Q: What does ML-HSE06 on a learned potential's paths give for Va_Ge migration in monoclinic LiGeSeS [C2/m] (ion charge: 1, path: the easiest)?
A: The migration barrier is 0.66 eV.

Q: What does ML-r2SCAN+U on a learned potential's paths give for migration of the niobium interstitial in triclinic Ca2MnNbO6 [P-1] (ion charge: 2, path: the easiest)?
A: The migration barrier is 1.58 eV.